Properties predicted by machine learning for real and hypothetical materials (not simulated directly).

| Formula | Symmetry | Functional | Imaginary part of the dielectric constant due to interband transitions at 0.5 eV |
|---|---|---|---|
| HfRhAl3 | Pm-3m | ML-DFT-r2SCAN | 50 |